# Learned estimates of DFT results for known or invented materials

Compound; Symmetry; Theory; Constant-volume specific heat (Cv, 298 K) [J/(g K)]
MgIn2TiO6; #146; ML-r²SCAN+U; 0.481